Q: What does ML-DFT-r2SCAN give for ScAg2Zn6 (Immm)?
A: The ρλ along the worst axis is 16.6 ×10⁻¹⁶ Ω m².

Q: What does ML-DFT-r2SCAN give for GaAu2Ba (Pnma, No. 62)?
A: The ρλ along the worst axis is 53 ×10⁻¹⁶ Ω m².